formula & method & remark & result \\
\hline
I4/mcm SrS2(001) on P42/nmc ZrO2(100), fit 2 & ML-r2SCAN+rVV10 with HSE06 band edges & - & hole barrier from SrS$_2$ into ZrO$_2$ 2.16 eV \\
film of hexagonal BN(0001) on cubic Si(111), lattice match 4 & ML-r2SCAN+rVV10 with HSE06 band edges & - & hole barrier from BN into Si -1.82 eV \\
Ia-3 Dy2O3(110) on R-3m SrCN2(11-20) & ML-r2SCAN+rVV10 with HSE06 band edges & 4f levels left out & hole barrier from Dy$_2$O$_3$ into SrCN$_2$ -1.12 eV \\
Im-3 IrP3(110) on P-4m2 Ga2AsP(100) [zincblende (110)] & ML-r2SCAN+rVV10 with HSE06 band edges & - & hole barrier from IrP$_3$ into Ga$_2$AsP 1.08 eV \\
film of trigonal SrZn$_2$As$_2$(10$\bar{1}$1) on rhombohedral Ba$_3$Nb$_2$O$_8$(01$\bar{1}$2) & ML-r2SCAN+rVV10 with HSE06 band edges & - & hole barrier from SrZn$_2$As$_2$ into Ba$_3$Nb$_2$O$_8$ 4.32 eV \\
film of SnSe(010) [Cmcm] on cubic BaO(100) & ML-r2SCAN+rVV10 with HSE06 band edges & - & hole barrier from SnSe into BaO 1.45 eV \\
film of chalcopyrite ZnSnSb$_2$(110) on RuAl$_2$O$_5$(001) [Cmcm] & ML-r2SCAN+rVV10 with HSE06 band edges & - & hole barrier from ZnSnSb$_2$ into RuAl$_2$O$_5$ 1.73 eV \\
P4/nmm BaHfN2(001) on Fd-3m C(110), fit 2 & ML-r2SCAN+rVV10 with HSE06 band edges & - & hole barrier from BaHfN$_2$ into C 1.56 eV \\
film of hexagonal BN(0001) on perovskite YScO$_3$(100) & ML-r2SCAN+rVV10 with HSE06 band edges & - & hole barrier from BN into YScO$_3$ 0.43 eV \\
Fm-3m K2O(110) on Fd-3m MgAl2O4(100), fit 3 & ML-r2SCAN+rVV10 with HSE06 band edges & - & hole barrier from K$_2$O into MgAl$_2$O$_4$ 3.02 eV \\
F-43m InP(110) on P63/mmc MoTe2(0001) & ML-r2SCAN+rVV10 with HSE06 band edges & - & hole barrier from InP into MoTe$_2$ -0.28 eV \\
film of monoclinic MgWO$_4$(110) on monoclinic BiVO$_4$(010) & ML-r2SCAN+rVV10 with HSE06 band edges & - & hole barrier from MgWO$_4$ into BiVO$_4$ -0.83 eV \\
film of rhombohedral RbPrSe$_2$(10$\bar{1}$1) on defect chalcopyrite ZnIn$_2$Se$_4$(001), lattice match 2 & ML-r2SCAN+rVV10 with HSE06 band edges & 4f levels left out & hole barrier from RbPrSe$_2$ into ZnIn$_2$Se$_4$ -0.38 eV \\
film of monoclinic As$_2$Te$_3$(100) on TiO$_2$(112) [I4$_1$/amd] & ML-r2SCAN+rVV10 with HSE06 band edges & - & hole barrier from As$_2$Te$_3$ into TiO$_2$ 3.24 eV \\
film of tetragonal ZrO$_2$(100) on orthorhombic Sr$_2$Ge(100) & ML-r2SCAN+rVV10 with HSE06 band edges & - & hole barrier from ZrO$_2$ into Sr$_2$Ge -4.41 eV \\
film of cubic K$_2$SiF$_6$(111) on cubic Mg$_2$Sn(110), lattice match 2 & ML-r2SCAN+rVV10 with HSE06 band edges & - & hole barrier from K$_2$SiF$_6$ into Mg$_2$Sn -7.22 eV \\
F-43m GaSb(110) on Cmce LaOS(201) & ML-r2SCAN+rVV10 with HSE06 band edges & - & hole barrier from GaSb into LaOS 1.08 eV \\
film of cubic PbSe(110) on rhombohedral B$_6$As(01$\bar{1}$2) & ML-r2SCAN+rVV10 with HSE06 band edges & - & hole barrier from PbSe into B$_6$As 1.35 eV \\
film of cubic Xe(100) on cubic Rb$_2$O(111) & ML-r2SCAN+rVV10 with HSE06 band edges & - & hole barrier from Xe into Rb$_2$O -5.33 eV \\
film of scheelite-type HfGeO$_4$(001) on fluorite CaF$_2$(110) & ML-r2SCAN+rVV10 with HSE06 band edges & - & hole barrier from HfGeO$_4$ into CaF$_2$ 1.52 eV \\
Fm-3m NaCl(110) on Fm-3m K2Pt(111) & ML-r2SCAN+rVV10 with HSE06 band edges & - & hole barrier from NaCl into K$_2$Pt -3.74 eV \\
film of trigonal Ge$_2$Sb$_2$Te$_5$(0001) on cubic ZrO$_2$(111) & ML-r2SCAN+rVV10 with HSE06 band edges & - & hole barrier from Ge$_2$Sb$_2$Te$_5$ into ZrO$_2$ 3.19 eV \\
film of cubic RbCaF$_3$(100) on tetragonal SnO$_2$(110) & ML-r2SCAN+rVV10 with HSE06 band edges & - & hole barrier from RbCaF$_3$ into SnO$_2$ -2.04 eV \\
film of tetragonal SrMoO$_4$(001) on cubic GaP(111)B & ML-r2SCAN+rVV10 with HSE06 band edges & - & hole barrier from SrMoO$_4$ into GaP -4.04 eV \\
film of tetragonal Sm$_2$O$_2$Te(101) on monoclinic Ga$_2$O$_3$(100) & ML-r2SCAN+rVV10 with HSE06 band edges & 4f levels left out & hole barrier from Sm$_2$O$_2$Te into Ga$_2$O$_3$ 3.54 eV \\
P21/c NdSe2(10-2) on I-42d AgGaTe2(110) & ML-r2SCAN+rVV10 with HSE06 band edges & 4f levels left out & hole barrier from NdSe$_2$ into AgGaTe$_2$ -0.03 eV \\
Pnma SrV2O6(001) on Fd-3m Ge(100), fit 4 & ML-r2SCAN+rVV10 with HSE06 band edges & - & hole barrier from SrV$_2$O$_6$ into Ge -3.86 eV \\
P-4m2 InGaP2(100) [zincblende (110)] on Fm-3m CeO2(110) & ML-r2SCAN+rVV10 with HSE06 band edges & - & hole barrier from InGaP$_2$ into CeO$_2$ 2.52 eV \\
film of tetragonal SrMoO$_4$(101) on hexagonal GaS(0001) & ML-r2SCAN+rVV10 with HSE06 band edges & - & hole barrier from SrMoO$_4$ into GaS -0.72 eV \\
film of cubic SrCl$_2$(111) on cubic CsF(100) & ML-r2SCAN+rVV10 with HSE06 band edges & - & hole barrier from SrCl$_2$ into CsF -0.04 eV \\
film of triclinic Ca$_2$V$_2$O$_7$(001) on cubic CdSe(110) & ML-r2SCAN+rVV10 with HSE06 band edges & - & hole barrier from Ca$_2$V$_2$O$_7$ into CdSe -2.45 eV \\
R-3m BaTiF6(10-10) on R-3m KPrO2(0001), fit 2 & ML-r2SCAN+rVV10 with HSE06 band edges & 4f levels left out & hole barrier from BaTiF$_6$ into KPrO$_2$ -5.53 eV \\